Estimates for ideal, clean interfaces

[ML-r2SCAN+rVV10] Fm-3m LaP(100) on P3121 BeF2(01-11): work of separation (WoS) = 0.9 J m-2
[ML-r2SCAN+rVV10] antifluorite Rh2P(111)/orthorhombic MgGeN2(100) (remark: this method failed a lab check: work of separation): work of separation (WoS) = 2 J m-2
[ML-r2SCAN+rVV10] cubic BaSnO3(100)/tetragonal AlInAs2(100) [zincblende (110)]: work of separation (WoS) = 1.6 J m-2
[ML-r2SCAN+rVV10] CoAl(110) on ZrSi2(001) (remark: this method has passed no lab check, and failed one on pairs that react): interfacial cleavage energy = 3.1 J m-2
[ML-r2SCAN+rVV10] cubic Cu3Au(110)/fcc Ni(110): work of separation (WoS) = 3.6 J m-2
[ML-r2SCAN+rVV10] cubic YB6(110)/cubic KZnF3(110) (remark: this method failed a lab check: work of separation): work of separation (WoS) = 1.5 J m-2
[ML-r2SCAN+rVV10] monoclinic Pd7Se2(001)/fcc Pd(100): work of separation (WoS) = 3 J m-2
[ML-r2SCAN+rVV10] Fddd BaAu2P4(001) on I-42d AgGaS2(110): work of separation (WoS) = 0.9 J m-2
[ML-r2SCAN+rVV10] hexagonal Zr3Al3C5(0001)/cubic RbBr(100) (remark: this method failed a lab check: work of separation): work of separation (WoS) = 0.4 J m-2
[ML-r2SCAN+rVV10] CsCl-type NdCd(110)/cubic Ba3SnO(110): work of separation (WoS) = 1.1 J m-2
[ML-r2SCAN+rVV10] perovskite CaSnO3(001)/rhombohedral CaSnF6(01-12): work of separation (WoS) = 1.2 J m-2
[ML-r2SCAN+rVV10] Re(0001) on Ni2B(101) (remark: this method has passed no lab check, and failed one on pairs that react): interfacial cleavage energy = 5.2 J m-2
[ML-r2SCAN+rVV10] monoclinic NbAs2(20-1)/tetragonal InGaP2(100) [zincblende (110)] (remark: this method failed a lab check: work of separation): work of separation (WoS) = 1.1 J m-2
[ML-r2SCAN+rVV10] AgMg(110) on CaZrO3(001) (remark: this method failed a lab check: a work of adhesion's change between two substrates): interfacial cleavage energy = 1.3 J m-2
[ML-r2SCAN+rVV10] fcc Ag(111)/tetragonal NiF2(100) (remark: this method failed a lab check: work of separation): work of separation (WoS) = 0.5 J m-2
[ML-r2SCAN+rVV10] fcc Pt(110)/C15 NdPt2(100): work of separation (WoS) = 4.6 J m-2
[ML-r2SCAN+rVV10] cubic AgBr(110)/cubic NaBr(110): work of separation (WoS) = 0.8 J m-2
[ML-r2SCAN+rVV10] orthorhombic ZrSi(001)/α-V2C(110): work of separation (WoS) = 3.7 J m-2
[ML-r2SCAN+rVV10] Pm-3m VRh3(100) on I41md TaP(103): work of separation (WoS) = 4.3 J m-2
[ML-r2SCAN+rVV10] tetragonal NbAs(001)/CaCu5-type ThIr5(10-10): work of separation (WoS) = 5.4 J m-2
[ML-r2SCAN+rVV10] α-Mg3Sb2(0001)/cubic Tl2PtCl6(111): work of separation (WoS) = 0.8 J m-2
[ML-r2SCAN+rVV10] Cr(110) on ZrN(001) (remark: this method has passed no lab check, and failed one on pairs that react): interfacial cleavage energy = 2.6 J m-2
[ML-r2SCAN+rVV10] P63/mmc MgMoN2(0001) on I4/mcm Ba3SiO5(110): work of separation (WoS) = 2 J m-2
[ML-r2SCAN+rVV10] Heusler Co2MnSn(100)/rock-salt GdSb(100): work of separation (WoS) = 2.8 J m-2